Machine-learning estimates, not calculations

surrogate HSE06 predicts that the Te_Si–O_C pair in 4H-SiC (No. 186) (remark: shallow levels aren't counted) has a transition level above valence band (+2/+1) of 2.18 eV.
ML-predicted HSE06 gives the C_i–Va_Zn pair in ZnO (remark: shallow levels aren't counted) a transition level above valence band (0/-1) of 2.46 eV.
surrogate HSE06 predicts that the Mn_i–Sc_Hf pair in monoclinic HfO2 (remark: shallow levels aren't counted) has a transition level above valence band (+2/+1) of 2.26 eV.
surrogate HSE06 predicts that the Cu_i–S_C pair in cubic diamond (C) (remark: shallow levels aren't counted) has a transition level above valence band (+1/0) of 3.61 eV.
estimated HSE06 predicts that the Cl_N–B_Al pair in AlN (remark: shallow levels aren't counted) has a transition level above valence band (+1/0) of 4.64 eV.
estimated HSE06 gives the Zr_Mo–Nb_Mo pair in 2H-MoS2 (remark: shallow levels aren't counted) a transition level above valence band (-2/-3) of 0.57 eV.
surrogate HSE06 predicts that Fe on Zr's site next to Sr on Zr's site in monoclinic ZrO2 (P21/c) (remark: shallow levels aren't counted) has a transition level above valence band (+1/0) of 0.64 eV.
estimated HSE06 gives the Sc_In–Fe_In pair in InGaZnO4 (No. 10) (modeled as an ordered alloy) (remark: shallow levels aren't counted) a transition level above valence band (+2/+1) of 0.02 eV.